compound, theory, remark, result
ScGa/3C-SiC(110), ML-r2SCAN, -, interfacial energy σ 1.5 J/m^2
1L SnS supported on Td-WTe2, ML-r²SCAN+rVV10 with HSE06 band edges, this method failed a lab check, n-SBH 1.6 eV